Predictions of a model fitted to DFT for known or invented materials (not calculations)

Ta5WCrN5 (Cm), (0 1 0)-oriented surface / ML-DFT-r2SCAN / r²SCAN ΔE_ads(S) -3.09 eV
Ca2Si (Pnma), (1 0 0)-oriented surface / an ML model of the study of adsorption in HSE06+D4 (starting from r2SCAN's structures) / H* adsorption energy ΔE_ads (hybrid DFT, HSE06+D4) -0.31 eV
Ta3Au4 (P63/m), (10-10) surface / ML-RPBE / E_ads(O) from RPBE -2.35 eV
ZrTi2Lu (Cmmm), (1 0 0)-oriented surface / ML-RPBE / E_ads(H) from RPBE -0.89 eV
ZrNiCu (I4mm), (1 1 0)-oriented surface / an ML model of the study of adsorption in HSE06 (starting from r2SCAN's structures) / O adsorption energy (HSE06) -1.30 eV
Ag2Nb4O11 (R-3c), (10-11)-oriented surface / ML-RPBE / E_ads(C) from RPBE 4.24 eV
Zr3ScN4 (Pm-3m), (100) surface / an ML model of the study of adsorption in HSE06+D4 (starting from r2SCAN's structures) / O* adsorption energy ΔE_ads (hybrid DFT, HSE06+D4) -0.99 eV
LaFBr3 (Immm), (011) surface / an ML model of the study of adsorption in HSE06 (starting from r2SCAN+rVV10's structures) / H adsorption energy (HSE06) 0.11 eV
Mn6O7 (P-1), (1 0 4)-oriented surface / ML-RPBE / E_ads(H) from RPBE -0.14 eV
SrInGe (P63/mmc), (21-30)-oriented surface / ML-BEEF-vdW, on RPBE's structures / E_ads of COOH (BEEF-vdW) -1.02 eV
Mn3Pd4 (Immm), (112) surface / ML-DFT-r2SCAN / ΔE_OH* (r2SCAN) -0.86 eV
ErAgS2 (P-421m), (0 0 1)-oriented surface / ML-DFT-r2SCAN / r²SCAN ΔE_ads(H) 1.18 eV